Formula; Space group; Case; Theory; Remark; Result
orthorhombic ordered GaBr₀.₃₇₅Cl₂.₆₂₅; Pmmm; (001) slab; ML-r2SCAN; -; ionization energy 7.7 eV
amorphous Fe59Si41 oxide; -; -; ML-r2SCAN+rVV10; a learned potential made the glass; Young's modulus 72 GPa
cubic NaBr(100)/cubic Y₃Al₅O₁₂(110) interface; -; -; ML-r2SCAN+rVV10 with HSE06 band edges; -; valence offset (film less substrate) 0.2 eV
Ir(111)/KBr(110); -; -; ML-r2SCAN+rVV10; this method failed a lab check; work of separation 0.6 J/m²
amorphous Hf₆Ge₅₆Sb₁₀Te₂₈ (at.%); -; -; ML-r2SCAN with HSE06's shift; "a learned potential made the glass; this method failed a lab check"; predicted Tauc gap 0.5 eV
tetragonal BaMgAsF; P4/nmm; point defect K(Ba), at the defect's most favorable μ limit; ML-r2SCAN with HSE06 band edges; further charges may be stable; formation energy with Fermi level in mid gap 0.3 eV
V3Sb on ZnS(001); -; -; ML-r2SCAN with HSE06 band edges; this method failed a lab check; electron barrier 1.2 eV
Ca2LaAlCuSb2; C2/m; -; ML-r2SCAN; -; predicted band gap 0.0 eV
monoclinic ordered Sn₀.₂₅Ge₀.₇₅C; Pm; -; ML-r2SCAN+rVV10; -; hole mass 0.6 m_e
rhombohedral LiSrB₉O₁₅; R3c; -; ML-r2SCAN; -; mean electron mass 0.7 m_e
monoclinic LiB₅O₇(OH)₂; P2₁/c; -; ML-r2SCAN; -; hole mass 14 m_e
LiTb4Ag; F-43m; (111) surface; ML-RPBE; -; adsorption energy of H by RPBE -0.9 eV